Estimates, from a fitted model

Table. ML-estimated energy gap [eV].
CsSnCl2.8Br0.2 | 2.63
SrSi4In2Ir4 | 0.32
Mg0.34Mn0.66GeP2 | 1.18
KMgGe0.2Bi0.8 [P4/nmm] | 0.08
K4MnO4 | 1.35
Na4Hg(SiTe3)2 | 1.68
Er2GeO5 | 5.50
Cs2SiP4RuO15 | 2.14
NaBa2Tl3S5 | 1.91
BaFeSO [Pnma] | 1.28
HfTe1.8Se0.2 | 0.21
YCuSSe | 2.12
BaZn1.98Mn0.02As2 | 0.31
O14H4F5I2 | 3.29
BaCuNiGeSe4 | 1.22
Cu1.9Zn0.1O | 2.39